Estimates, from a fitted model

Columns: ML-estimated v_L [km/s]; ML-estimated thermal conductivity [W/(m K)]
SiNi2H2O5 is 6.6 4.73
Li4Ce3Si4 is 5.2 2.64
TiCoAs is 6.3 10.1
InNiSnSb3 is 3.75 20.8
Y3Ga5S12 is 5.1 2.19
Zn2CdSiHgO6 is 5.1 2.35
Ti2FeC (P63/mmc) is 7.1 20.8
Mo5.032Ge2.4346Sn0.1014Al0.432 is 6.0 9.7
SrIBr (Pnma) is 2.90 0.67
Al2(FeSn)3 (P-1) is 5.1 3.90
CsRhSb is 2.65 7.8
LaNi2P1.4Ge0.6 is 5.2 13.0
Zr0.78Cd0.22O2 is 6.7 2.64
RbScSi2O6 is 6.9 3.54
CsRu2Ge2 is 3.41 5.8
K2Zn5P4 is 4.68 2.48
TaNiSe2 is 3.44 3.27
Sr3GdRh5 is 3.91 15.0
SnGe3Cu4 is 4.46 47.7
Ba0.42Ni4Sb7.18Sn4.82 is 4.27 16.6
HfNiSb is 4.43 11.0
MnTeO3 is 4.25 1.68
MnSeS3 is 4.22 2.26
MoC is 8.7 130